Estimated by a model fitted to DFT

* β-Si3N4, Li_i interstitial beside interstitial H: estimated HSE06 complex binding energy with E_F at the conduction band's bottom -0.01 eV
* A-type La2O3, Lu atom occupying a La site paired with a Cr interstitial: ML-HSE06 binding energy of the complex formed via Lu_La(0) + Cr_i(-1) → Lu_La–Cr_i(-1) 0.31 eV
* 4H-SiC, Mg substituting for Si paired with substitutional N on the Si sublattice: surrogate HSE06 energy gain upon Mg_Si(0) + N_Si(+1) → Mg_Si–N_Si(+1) 1.01 eV
* MgO (Fm-3m), C_Mg-Co_i pair: ML-HSE06 binding energy (positive if they attract) (between neutral defects) 3.09 eV
* C (Fd-3m), 1NN complex of a single P atom replacing C with the Mn interstitial: ML-estimated HSE06 energy lowering upon pairing, P_C(0) + Mn_i(0) → P_C–Mn_i(0) 2.43 eV
* rhombohedral LaAlO3 (R-3c), substitutional Ca on the Al site directly beside the B_Al substitutional defect: ML-estimated HSE06 complex binding energy, B_Al(+1) + Ca_Al(-1) → B_Al–Ca_Al(0) 0.7 eV
* zinc-blende BN, Hf_B-Na_i complex: ML-estimated HSE06 (remark: shallow levels aren't counted) transition level above valence band (+2/+1) 3.83 eV
* bixbyite Y2O3, Nb on the Y site paired with an extra, interstitial Be atom: ML-HSE06 association energy for Nb_Y(0) + Be_i(+2) → Nb_Y–Be_i(+2) 0.54 eV
* monoclinic ZrO2 (P21/c), W_Zr substitutional defect directly beside one Sr atom in place of a host Zr atom: ML-estimated HSE06 (remark: shallow levels aren't counted) E(-1/-2) − E_VBM 3.97 eV
* 2H-MoS2 (P63/mmc), Hf on Mo's site next to interstitial Mn: estimated HSE06 (remark: shallow levels aren't counted) +1/0 level, VBM-referenced 0.06 eV
* bixbyite In2O3, nearest-neighbor pair of a Zr_In substitution and P replacing an O atom: ML-predicted HSE06 neutral binding energy 0.9 eV
* wurtzite GaN, interstitial Na adjacent to an extra Ga atom between lattice sites: ML-HSE06 (remark: shallow levels aren't counted) transition level above valence band (+2/0) 2.97 eV
* Cu2O (Pn-3m), Ge migration by the interstitial mechanism, cuprite, charge +2: ML-estimated HSE06 diffusion barrier 0.74 eV
* alpha-Al2O3 (R-3c), C on O's site next to Li on Al's site: ML-predicted HSE06 binding energy associated with C_O(-1) + Li_Al(-2) → C_O–Li_Al(-3) -1.32 eV
* sphalerite-type CdTe, extra, interstitial Mn atom beside a Fe_i interstitial: ML-estimated HSE06 binding energy (positive if they attract) (between neutral defects) 0.32 eV
* Ge (Fd-3m), Au migration by the interstitial mechanism, diamond-cubic, charge -1: ML-estimated r2SCAN rate-limiting migration barrier 0.46 eV
* tetragonal SrTiO3 (I4/mcm), single Zn atom replacing Sr next to Cd at a site normally held by Ti: ML-HSE06 (remark: shallow levels aren't counted) ε(+2/+1) above the valence band maximum 0.41 eV
* zinc-blende GaAs, O_As substitution beside germanium substituting for gallium: ML-estimated HSE06 binding energy (positive if they attract) (Ge_Ga(+1) + O_As(-1) → Ge_Ga–O_As(0)) 1 eV
* 2H-WSe2 (P63/mmc), nearest-neighbour pair of Na occupying one W site and one Be atom in an interstitial position: estimated HSE06 (remark: shallow levels aren't counted) thermodynamic charge transition level (0/-1) from the valence band 0.57 eV
* orthorhombic Si2N2O, vacancy of Si next to interstitial H: estimated HSE06 (remark: shallow levels aren't counted) (-2/-3) level measured from the valence band maximum 4.13 eV
* rutile TiO2, interstitial N atom directly beside substitutional F on the O site: surrogate HSE06 complex binding energy for total charge +4 0.11 eV
* litharge-type SnO, complex of F on the O site and an extra, interstitial Co atom: ML-estimated HSE06 binding energy (attraction positive) for F_O(+1) + Co_i(+2) → F_O–Co_i(+3) -0.49 eV
* rutile SnO2, As on Sn's site next to Sr on Sn's site: surrogate HSE06 binding energy with pair and constituents neutral 3.14 eV
* zinc-blende BAs, extra O atom between lattice sites directly beside Be on the B sublattice: surrogate HSE06 charge-conserving binding energy for Be_B(-1) + O_i(0) + h⁺ → Be_B–O_i(0) 0.31 eV